- Ba2Sr2Ru2O9 (P-3m1): ML-DFT-r2SCAN K0 115 GPa
- K0.5Na0.5Ta0.5Nb0.5O3/LaAl0.5Sc0.5O3 on KTa0.5Nb0.5O3(001): an ML model of a dielectric-dependent hybrid + SOC (remark: this method failed a lab check) conduction band offset (LaAl0.5Sc0.5O3 relative to K0.5Na0.5Ta0.5Nb0.5O3) 2.92 eV
- LiZnGeBi18Rh4 (P3): ML-r2SCAN+rVV10 shear modulus 23.9 GPa
- Ba11InSn6Rh (P63mc): ML-DFT-r2SCAN shear modulus 13.4 GPa
- AsSb2Te4(10-11) slab (R-3m): ML-r2SCAN+rVV10 workfunction 4.52 eV
- rhombohedral Sr3P2O8(01-12)/tetragonal ThSiO4(100), coincidence cell 2: ML-r2SCAN+rVV10 with HSE06 band edges valence band offset (Sr3P2O8 relative to ThSiO4) 0.15 eV
- SbAsOF6 (P1): ML-DFT-HSE06 estimated bandgap 5.72 eV
- La3Ni2Sn2Au4 (Pm): ML-DFT-r2SCAN estimated bandgap 0.00 eV
- ZrFeH3 (Cmcm): ML-DFT-r2SCAN enthalpy of formation -0.34 eV/atom
- Sc5Mn6Si (Cmmm): ML-DFT-r2SCAN estimated bandgap 0.00 eV
- BaSc2Te4 (Pnma), H in an interstitial position (H_i): an ML model of the study of a defect (r2SCAN+rVV10, against HSE06's band edges) (remark: further charges may be stable) ΔHf of the defect at EF = E_VBM + Eg/2 in its most favorable growth limit 1.80 eV
- Si0.62P0.19Zn0.13La0.06O1.935 glass: ML-r2SCAN+rVV10 (remark: a learned potential made the glass) mass density ρm 2.77 g/cm^3